# ML estimates

crystal  symmetry  case  functional  remark  result
cubic silver iron rhodium sulfide AgFeRh₄S₈  F4̄3m, no. 216  -  ML-r²SCAN  -  estimated E_g 0.4 eV
orthorhombic Na₂GeOS₂  Cmc2₁, no. 36  Ge self-interstitial, in the growth environment that most promotes this defect  ML-r2SCAN with HSE06 band edges  further charges may be stable  E_form (E_F at midgap) 2.6 eV
cubic rubidium cadmium arsenide RbCdAs  P2₁3, no. 198  Rb on the As site  ML-HSE06  further charges may be stable  (0/-) CTL above the VBM 0.7 eV
orthorhombic boron arsenate  Pna2₁, no. 33  B_As–As_B double antisite, charge: 0  ML-r²SCAN  -  energy cost of swapping two nearby atoms 2.2 eV
tetragonal silver copper indium selenide AgCuIn₁₀Se₁₆  P4̄m2, no. 115  -  ML-r²SCAN  -  effective mass of holes 1.9 m_e
Cu2SrSnTe4  I-42m  Sn on Sr's site  ML-HSE06  further charges may be stable  (+/0) CTL above the VBM 0.0 eV
orthorhombic CdP₂(110) covered by α-Ti₃SiC₂(0001)  -  -  ML-r2SCAN+rVV10  this method failed a lab check  ideal work of separation 2.9 J/m2
trigonal lanthanum indium gallium nitride La₂In₁₀Ga₃N₁₅  P3m1, no. 156  -  ML-r²SCAN  without LO-TO splitting  highest Γ-point phonon frequency 690 cm⁻¹
YPd₃/F-terminated diamond(111)  -  -  ML-r²SCAN  -  interfacial energy per unit area (γ_int) -4.5 J/m2
AgGe2As3  Imm2  -  ML-r²SCAN  -  shear modulus of elasticity 27 GPa
cubic CdS(110)/cubic GaP(110) heterojunction  -  -  ML-r2SCAN+rVV10 with HSE06 band edges  -  band offset VBM(CdS) − VBM(GaP) -1.0 eV
cubic K₄Sr(CN₂)₃  Im3̄m, no. 229  -  ML-r²SCAN  without LO-TO splitting  highest Γ-point phonon frequency 2068 cm⁻¹
tetragonal Pd₂TcAl intermetallic  P4/mmm, no. 123  (0 0 1) face  an ML model of the study of adsorption in HSE06+D4 (starting from r2SCAN's structures)  -  adsorption energy of oxygen from HSE06 with the D4 dispersion correction -0.2 eV
SrTiO₃/YScO₃ heterostructure, coherently strained to (001)-oriented SrHf₀.₅Ge₀.₅O₃  -  -  an ML model of a dielectric-dependent hybrid with spin–orbit coupling  this method failed a lab check  band offset VBM(SrTiO₃) − VBM(YScO₃) 0.4 eV
triclinic C₄H₈Cl₂N₈Cd  P1̄, no. 2  -  ML-r2SCAN+rVV10  -  conduction-band effective mass 3 m_e
tetragonal Ca₂TiO₃F₂  P4/nmm, no. 129  300 K  ML-r²SCAN  -  isotopically pure lattice thermal conductivity 4 W/m-K
Fe4Ir4Ag  I4/mmm  -  ML-r²SCAN  -  incompressibility 218 GPa
cubic palladium gallium antimonide PdGaSb (1 0 0) surface  F4̄3m, no. 216  -  ML-PBEsol  -  surface formation energy 0.7 J/m2
a-Mg₂₄.₁Si₁₃.₁Sc₅.₁O₅₇.₈  -  -  ML-HSE06  a learned potential made the glass  estimated band gap E_g including band-tail states 5.3 eV
SrAcRh  Pmmn  (001) surface  ML-r²SCAN  -  work function Φ 2.4 eV
Sn(100) coating on polar orthorhombic hafnia-type ZrO₂(100)  -  -  ML-r2SCAN+rVV10 with HSE06 band edges  -  E_c − E_F at the interface 1.3 eV
GaSb/In₀.₃₇₅Al₀.₅Ga₀.₁₂₅Sb heterostructure, coherently strained to (001)-oriented In₀.₁₂₅Al₀.₈₇₅Sb  -  -  ML-HSE06 with spin–orbit coupling  this method failed a lab check  band offset CBM(In₀.₃₇₅Al₀.₅Ga₀.₁₂₅Sb) − CBM(GaSb) 0.5 eV
hexagonal scandium carbodiimide  P6₃/mcm, no. 193  N on the Sc site  ML-r2SCAN with HSE06 band edges  further charges may be stable  (0/-) CTL above the VBM 2.0 eV
triclinic NaBa₂Sr₂OS₄  P1̄, no. 2  -  ML-HSE06  -  estimated E_g 2.7 eV